Values estimated by a neural network for materials that may not exist:

compound & symmetry & system & method & remark & result \\
\hline
SrP$_{2}$ (strontium phosphide) & No. 14 & C substituting for P, in the growth that favours it most & ML-r2SCAN with HSE06 band edges & further charges may be stable & formation energy with Fermi level in mid gap 2.28 eV \\
HfO2 & Pnma & Si on Hf's site & an ML model of the study of a defect (r2SCAN, against HSE06's band edges) & further charges may be stable & defect's formation energy in mid-gap, under the growth that favours it 3.42 eV \\